crystal & symmetry & method & hole effective mass mh* [m0] \\
\hline
In2K2Te3 & C2/m, #12 & ML-r²SCAN+rVV10 & 0.67 \\
C13H12FNO4 & P-1, #2 & ML-r²SCAN+rVV10 & 11.1 \\
Cs4AtF3 & Cmmm, #65 & ML-r²SCAN+rVV10 & 2.13 \\
TlGaHP3O10 & C2 & ML-r2SCAN & 4.2 \\
PuBa2Rb2O6 & Pbca, #61 & ML-r2SCAN & 19.6 \\
VAg3Te4 & P-43m, #215 & ML-r²SCAN+rVV10 & 0.55 \\
C2HK5N4 & P4/ncc, #130 & ML-r²SCAN+rVV10 & 5.7 \\
C4H10CuN12 & P2_1/c, #14 & ML-r²SCAN+rVV10 & 12.3 \\
Pb3MnMg2I12 & Pnnm, #58 & ML-r²SCAN+rVV10 & 1.28 \\
KClF2 & R-3m, #166 & ML-r2SCAN & 4.7 \\
TaCoBaO5 & I-42d, #122 & ML-r²SCAN+U & 4.0 \\
KCS & I4/mmm, #139 & ML-r2SCAN & 1.91 \\
Be2CdCaF8 & I-4m2, #119 & ML-r2SCAN & 8.3 \\
Ca3SiPd3O10 & P321, #150 & ML-r2SCAN & 7.3 \\
TiLaRaO4 & Aem2, #39 & ML-r²SCAN+U & 3.7 \\
C16H12N2S4 & P-1 & ML-r²SCAN+rVV10 & 4.7 \\
Sn2CoAsO8 & Cmmm, #65 & ML-r²SCAN+U & 2.89 \\
Al2UGd3SbO12 & P1, #1 & ML-r²SCAN+U & 5.2 \\
SrS2 & I4/mcm & ML-r²SCAN+rVV10 & 0.53 \\
Mg3Gd2Ca4S10 & Cmc2_1, #36 & ML-r²SCAN+rVV10 & 1.25 \\
Hf3Na6Te3Cl2O19 & P1, #1 & ML-r2SCAN & 6.4 \\
Cd2Si5As2P6 & Cc, #9 & ML-r2SCAN & 0.56 \\
CdMgGeO4 & Pm, #6 & ML-r²SCAN+U & 2.96 \\
SbSnBS4 & P2_1, #4 & ML-r²SCAN+rVV10 & 1.16 \\